Note: every value here is a machine-learned estimate of the named method's result; none was calculated or measured. Some random noise has been added.

Turning to S on a host lattice site at the junction of ScNi$_2$Ga and Si(100) (remark: an idealized interface), the surrogate r2SCAN segregation energy (dopant energy at the best interface site minus that inside the semiconductor) amounts to about -2.60 eV.
According to surrogate HSE06, the E_bind (neutral defects, positive = bound) for the Mo–Au complex (Mo_Al–Au_i) in B3 AlAs equals 0.91 eV.
The surrogate HSE06 prediction for the Eb (neutral pair from neutral constituents, isolated defects minus complex) of S on N's site next to Te on N's site in beta-Si3N4 (P63/m) is about 0.5 eV.
System: a complex of one vacancy and two Zn on adjoining lattice sites in diamond cubic silicon after capturing the Cu_i defect; functional: surrogate HSE06; neutral-interstitial binding energy: 2.79 eV.
Based on surrogate r2SCAN, the segregation energy (energy change on moving the dopant from inside the semiconductor to its most stable interface site) for a single Hf interstitial placed at the Ta$_2$B-on-Si(111) interface (remark: an idealized interface) is estimated at -2.80 eV.
Property: complex binding energy (positive if bound) for neutral defects; system: a Ta–Al defect pair (Ta_Ge–Al_Ge) in zinc-blende Si0.5Ge0.5 (an ordered alloy); surrogate HSE06 value: 1.2 eV.
According to surrogate HSE06, the pair binding energy (neutral pair from neutral constituents, > 0 is attractive) for the arsenic–lithium complex (As(Zr)–Li(i)) in monoclinic ZrO2 (P21/c) equals about 1.78 eV.
For TiN(001)/La-terminated La$_2$SiO$_5$(010) with F at a coverage of 0.19 ML between film and substrate (remark: this method failed a lab check: a work of adhesion's change between two substrates), surrogate r2SCAN+rVV10 gives the interfacial work of separation (both surfaces relaxed, impurity retained by the one that binds it more strongly) as 1.7 J m-2.
In this work, the work of separation (relaxed separated slabs minus the joined interface, per unit area, with the impurity on its preferred side) for the Al(001)-on-HfC(110) interface carrying 7.7e14 atoms/cm² of N (remark: this method has passed no lab check, and failed one on pairs that react) at the surrogate r2SCAN+rVV10 level is about 3.2 J m-2.
The surrogate HSE06 value of the pair binding energy for neutral defects (energy released on pairing) for Sn on Si's site next to interstitial Pd in 3C-SiC (F-43m) is 0.48 eV.
For Cu(111) on ZrO2-terminated BaZrO$_3$(001) with 4.7e14 F atoms per square centimetre where the two meet (remark: this method failed a lab check: a work of adhesion's change between two substrates), the surrogate r2SCAN+rVV10 relaxed work of separation (impurity left on the energetically preferred surface) is about 1.02 J m-2.
